Formula, Functional, Remark, Result
β-AlIn0.25Ga0.75O3/β-Al1.5In0.5O3 on β-Al0.5In0.5GaO3(010), an ML model of a dielectric-dependent hybrid + spin-orbit coupling, this method failed a lab check, VBO (β-AlIn0.25Ga0.75O3 relative to β-Al1.5In0.5O3) 0.2 eV
"β-(Al0.625Ga0.375)2O3/β-Al0.25In0.5Ga1.25O3, (−201) orientation, at the in-plane lattice constant of β-Ga2O3", an ML model of a dielectric-dependent hybrid + spin-orbit coupling, this method failed a lab check, VBO (β-Al1.25Ga0.75O3 relative to β-Al0.25In0.5Ga1.25O3) -0.6 eV
β-In0.25Ga1.75O3/β-AlGaO3 on β-Al0.25Ga1.75O3(−201), an ML model of a dielectric-dependent hybrid + spin-orbit coupling, this method failed a lab check, VBO (β-In0.25Ga1.75O3 relative to β-AlGaO3) 0.3 eV
β-In0.5Ga1.5O3/β-Al1.5In0.25Ga0.25O3 on β-In0.25Ga1.75O3(−201), an ML model of a dielectric-dependent hybrid + spin-orbit coupling, this method failed a lab check, VBO (β-In0.5Ga1.5O3 relative to β-Al1.5In0.25Ga0.25O3) 0.5 eV
"K0.5Ag0.5Ta0.75Nb0.25O3/Ba0.5Pb0.5TiO3, (001) orientation, at the in-plane lattice constant of BaZr0.25Ge0.75O3", an ML model of a dielectric-dependent hybrid + spin-orbit coupling, this method failed a lab check, VBO (K0.5Ag0.5Ta0.75Nb0.25O3 relative to Ba0.5Pb0.5TiO3) -0.6 eV
"SrZrO3/SrSnO3, (001) orientation, at the in-plane lattice constant of YSc0.25In0.75O3", an ML model of a dielectric-dependent hybrid + spin-orbit coupling, this method failed a lab check, VBO (SrZrO3 relative to SrSnO3) 0.2 eV
"NaNb0.25Sb0.75O3/KNbO3, (001) orientation, at the in-plane lattice constant of SrTi0.5Ge0.5O3", an ML model of a dielectric-dependent hybrid + spin-orbit coupling, this method failed a lab check, VBO (NaNb0.25Sb0.75O3 relative to KNbO3) -0.6 eV
SrSnO3/LaSc0.75Lu0.25O3 on YInO3(001), an ML model of a dielectric-dependent hybrid + spin-orbit coupling, this method failed a lab check, VBO (SrSnO3 relative to LaSc0.75Lu0.25O3) -1.0 eV
"β-Ga2O3/β-Al0.5In0.5GaO3, (001) orientation, at the in-plane lattice constant of β-Al0.75Ga1.25O3", an ML model of a dielectric-dependent hybrid + spin-orbit coupling, this method failed a lab check, VBO (β-Ga2O3 relative to β-Al0.5In0.5GaO3) -0.3 eV
"β-Al0.75In0.5Ga0.75O3/β-(Al0.375Ga0.625)2O3, (010) orientation, at the in-plane lattice constant of β-Sc2O3", an ML model of a dielectric-dependent hybrid + spin-orbit coupling, this method failed a lab check, VBO (β-Al0.75In0.5Ga0.75O3 relative to β-Al0.75Ga1.25O3) 0.1 eV
"K0.5Ag0.5TaO3/La0.5Y0.5Al0.25Lu0.75O3, (001) orientation, at the in-plane lattice constant of PbHf0.5Sn0.5O3", an ML model of a dielectric-dependent hybrid + spin-orbit coupling, this method failed a lab check, VBO (K0.5Ag0.5TaO3 relative to La0.5Y0.5Al0.25Lu0.75O3) -0.1 eV
"β-(Al0.375Ga0.625)2O3/β-Al0.75In0.25GaO3, (010) orientation, at the in-plane lattice constant of β-Ga2O3", an ML model of a dielectric-dependent hybrid + spin-orbit coupling, this method failed a lab check, VBO (β-Al0.75Ga1.25O3 relative to β-Al0.75In0.25GaO3) 0.0 eV
"β-(Al0.75Ga0.25)2O3/β-Al0.75In0.5Ga0.75O3, (010) orientation, at the in-plane lattice constant of β-Al0.25Ga1.75O3", an ML model of a dielectric-dependent hybrid + spin-orbit coupling, this method failed a lab check, VBO (β-Al1.5Ga0.5O3 relative to β-Al0.75In0.5Ga0.75O3) -0.2 eV
"Sr0.5Pb0.5Sn0.75Ti0.25O3/NaTaO3, (001) orientation, at the in-plane lattice constant of K0.5Ag0.5NbO3", an ML model of a dielectric-dependent hybrid + spin-orbit coupling, this method failed a lab check, VBO (Sr0.5Pb0.5Sn0.75Ti0.25O3 relative to NaTaO3) 0.8 eV
"β-AlIn0.5Ga0.5O3/β-AlIn0.25Ga0.75O3, (001) orientation, at the in-plane lattice constant of β-Al1.25Ga0.75O3", an ML model of a dielectric-dependent hybrid + spin-orbit coupling, this method failed a lab check, VBO (β-AlIn0.5Ga0.5O3 relative to β-AlIn0.25Ga0.75O3) 0.2 eV
β-In0.25Ga1.75O3/β-Al1.5In0.5O3 on β-Al0.5In0.5GaO3(001), an ML model of a dielectric-dependent hybrid + spin-orbit coupling, this method failed a lab check, VBO (β-In0.25Ga1.75O3 relative to β-Al1.5In0.5O3) 0.3 eV
"PbHfO3/SrSnO3, (001) orientation, at the in-plane lattice constant of Sr0.5Pb0.5HfO3", an ML model of a dielectric-dependent hybrid + spin-orbit coupling, this method failed a lab check, VBO (PbHfO3 relative to SrSnO3) 1.4 eV
LaAl0.75Sc0.25O3/LaAl0.5In0.5O3 on SrTiO3(001), an ML model of a dielectric-dependent hybrid + spin-orbit coupling, this method failed a lab check, VBO (LaAl0.75Sc0.25O3 relative to LaAl0.5In0.5O3) 0.1 eV
SrTi0.25Ge0.75O3/KTaO3 on BiInO3(001), an ML model of a dielectric-dependent hybrid + spin-orbit coupling, this method failed a lab check, VBO (SrTi0.25Ge0.75O3 relative to KTaO3) 0.3 eV
"SrTiO3/K0.5Na0.5SbO3, (001) orientation, at the in-plane lattice constant of PrScO3", an ML model of a dielectric-dependent hybrid + spin-orbit coupling, this method failed a lab check, VBO (SrTiO3 relative to K0.5Na0.5SbO3) 0.7 eV
"YInO3/Ba0.5Sr0.5TiO3, (001) orientation, at the in-plane lattice constant of CaGeO3", an ML model of a dielectric-dependent hybrid + spin-orbit coupling, this method failed a lab check, VBO (YInO3 relative to Ba0.5Sr0.5TiO3) 0.0 eV
"LaScO3/SrSnO3, (001) orientation, at the in-plane lattice constant of LaIn0.5Lu0.5O3", an ML model of a dielectric-dependent hybrid + spin-orbit coupling, this method failed a lab check, VBO (LaScO3 relative to SrSnO3) 0.5 eV
"CaSnO3/NaSbO3, (001) orientation, at the in-plane lattice constant of PbZr0.25Ti0.75O3", an ML model of a dielectric-dependent hybrid + spin-orbit coupling, this method failed a lab check, VBO (CaSnO3 relative to NaSbO3) -0.1 eV
"PbTiO3/PbHf0.5Ti0.5O3, (001) orientation, at the in-plane lattice constant of SrTiO3", an ML model of a dielectric-dependent hybrid + spin-orbit coupling, this method failed a lab check, VBO (PbTiO3 relative to PbHf0.5Ti0.5O3) 0.1 eV